| Crystal | Space group | System | Theory | Remark | Result |
|---|---|---|---|---|---|
| beta-W | - | isolated Ga impurity | ML-r2SCAN meta-GGA | - | ΔH_sol (elemental solute reference) 0.50 eV |
| C16H12RuN6Sn4 | P63/mcm | - | ML-r2SCAN+rVV10 | - | shear modulus μ 9.7 GPa |
| VSn2O6 | P42/mnm | (100) surface plane, from the bulk band edges | ML-r2SCAN+U | - | ionisation energy 7.39 eV |
| Mn2V3Sb(AsO4)6 | P1 | - | ML-r2SCAN+U | - | shear modulus μ 50 GPa |
| Sc8In11GePd8Pt | P4/mmm | - | ML-r2SCAN meta-GGA | - | bare plasma frequency ω_pl 3.53 eV |
| monolayer SnSe2 on VS2 | - | - | ML-r2SCAN+rVV10 with HSE06 band edges | this method failed a lab check | electron injection barrier 0.50 eV |
| Pd2RuNb | P4/mmm | - | ML-r2SCAN meta-GGA | - | estimated band gap 0.00 eV |
| AlLiGe | F-43m | magnesium-on-aluminum substitution (Mg(Al)), in the growth regime where the defect forms most readily | ML-r2SCAN with HSE06 band edges | further charges may be stable | formation energy for E_F in the middle of the band gap 0.09 eV |
| ordered Ba0.125Sr0.875Al5PtAu | Fdd2 | Pt_Au + Au_Pt antisite pair, charge: 0 | ML-r2SCAN meta-GGA | - | antisite pair formation energy (nearby sites) -0.03 eV |
| glassy 32.1Li2O–54HfO2–13.9Y2O3 (mol%) | - | - | ML-r2SCAN with HSE06's shift | a learned potential made the glass; this method failed a lab check | estimated Tauc bandgap E_g 5.51 eV |
| interface of K0.5Na0.5NbO3 with Ba0.5Ca0.5Zr0.25Hf0.75O3 (substrate: BaSn0.5Ge0.5O3(001)) | - | - | an ML model of a dielectric-dependent hybrid + spin-orbit coupling | this method failed a lab check | conduction band step from the first layer to the second layer 2.46 eV |
| Cr2AgF7 | Imma | F_Cr + Cr_F antisite pair, charge: 0 | ML-r2SCAN meta-GGA | - | antisite pair formation energy (nearby sites) 6.13 eV |